According to ML-hybrid DFT (HSE06), La₇NbPtO₁₅ in P4̄m2 has a mean electron effective mass of 2.2 m_e.

At the ML-r²SCAN+rVV10 level, Sr₃Y₂P₄ in R3 shows a mean electron effective mass of 0.9 m_e.

At the ML-r²SCAN, without spin-orbit coupling, over all directions level, SrNb₂Sb₂O₉ in I4/mmm shows a mean electron effective mass of 0.6 m_e.

At the ML-r²SCAN+rVV10 level, C16H10AuN6NaS6 in P21/c shows a mean electron effective mass of 6 m_e.

At the ML-DFT (r2SCAN) level, CoPSe (cobalt phosphoselenide) in P2₁3 shows a mean electron effective mass of 2.6 m_e.

At the ML-DFT (r2SCAN) level, CdSeO4·Li2O in P21/c shows a mean electron effective mass of 0.5 m_e.

At the ML-DFT (r2SCAN) level, GaBN2 in P-1 shows a mean electron effective mass of 0.5 m_e.

At the ML-r²SCAN+rVV10 level, ordered Hg₀.₅Cd₀.₂₅Zn₀.₂₅Se₀.₂₅S₀.₇₅ in P1 shows a mean electron effective mass of 0.10 m_e.

At the ML-DFT (r2SCAN) level, Ga₂CdTiO₆ in P2₁/c shows a mean electron effective mass of 0.7 m_e.

According to ML-DFT (r2SCAN), Na2BeS2 in Ibam has a mean electron effective mass of 0.3 m_e.

At the ML-r²SCAN+rVV10 level, ZnCl₂ (zinc chloride) in P2/m shows a mean electron effective mass of 0.4 m_e.

According to ML-r²SCAN+U+rVV10, Tl₂VCl₆ in I4/mmm has a mean electron effective mass of 2.1 m_e.

At the ML-DFT (r2SCAN) level, MgBe₄N₄ in R3̄m shows a mean electron effective mass of 0.7 m_e.

At the ML-r²SCAN+rVV10 level, Pb₇S₁₀ in R32 shows a mean electron effective mass of 0.9 m_e.

At the ML-r²SCAN+rVV10 level, MgAl2TiO6 in Pna21 shows a mean electron effective mass of 9 m_e.

According to ML-r²SCAN+rVV10, KRb₂ScCl₆ in I4/mmm has a mean electron effective mass of 5 m_e.

According to ML-DFT (r2SCAN), ordered SnSe₁.₅S₀.₅ in Pmn2₁ has a mean electron effective mass of 0.4 m_e.

At the ML-r²SCAN+rVV10 level, CsCdAsS4 in P21/m shows a mean electron effective mass of 0.8 m_e.

According to ML-r²SCAN+rVV10, BiH₃ in R3̄ has a mean electron effective mass of 0.4 m_e.

At the ML-r²SCAN+rVV10 level, AgSbO₂(OH)₂ in P2₁/c shows a mean electron effective mass of 0.4 m_e.

At the ML-r²SCAN+U level, ordered Rb₀.₅Na₀.₅GaMo₂O₈ in C2/c shows a mean electron effective mass of 7 m_e.

According to ML-r²SCAN+rVV10, Na8ZrSn3Te12 in P1 has a mean electron effective mass of 1.0 m_e.

According to ML-r²SCAN+rVV10, Ca4Al3SiAs7 in P-43n has a mean electron effective mass of 0.7 m_e.

According to ML-DFT (r2SCAN), NaCa2Al2(PO4)2(OH)F4·2H2O in P21/m has a mean electron effective mass of 0.5 m_e.